Surrogate-model predictions for known or invented materials (not first-principles results):

crystal	symmetry	functional	remark	result
NaSbO3/KTaO3 on NdGaO3(001)	-	an ML model of a dielectric-dependent hybrid+SOC	this method failed a lab check	ΔE_v (NaSbO3 relative to KTaO3) -0.62 eV
Bi2BeTaVO9	Cm	ML-HSE06	-	estimated E_gap 3.41 eV
MnSn4Se5(130) surface	I4, no. 79	ML-r²SCAN	-	valence band maximum below the vacuum level 4.49 eV
a-Sc0.29Y0.27Si0.25Al0.19Ox	-	ML-r²SCAN	a learned potential made the glass	ΔE_f -3.42 eV/atom
Pm-3m FeCo(110) on F-43m NbRuSb(110), fit 2	-	ML-r²SCAN+rVV10 with HSE06 band edges	this method failed a lab check	n-type Schottky barrier 0.28 eV
Ta2Si(112) with a Pb(001) overlayer	-	ML-r²SCAN+rVV10	this method failed a lab check	work of separation 1.87 J/m^2
Hf4Zr3O(221) surface	Cmmm, no. 65	ML-r²SCAN	-	H adsorption energy (r2SCAN) -1.33 eV
LaAlO3/CaHfxTi1−xO3 (x = 0.5) interface on a (001) SrTiO3 substrate	-	an ML model of a dielectric-dependent hybrid+SOC	this method failed a lab check	ΔE_c (CaHf0.5Ti0.5O3 relative to LaAlO3) -0.69 eV
YAuF6	Cmme, no. 67	ML-r²SCAN	without LO-TO splitting	ω_max(Γ) 610 cm⁻¹
a-Ge-Hf-O-N (cation ratio Ge:Hf = 52:48, N/(N+O) = 0.29)	-	ML-r²SCAN with HSE06's shift	a learned potential made the glass; this method failed a lab check	estimated band gap energy by the Tauc method 3.76 eV
Be5Au/Ge(110) Schottky contact	-	ML-r²SCAN with HSE06 band edges	this method failed a lab check	n-type Schottky barrier 0.60 eV
Mo5Si3/Cd2SeTe(001) Schottky contact	-	ML-r²SCAN	-	interface energy E_int 1.52 J/m^2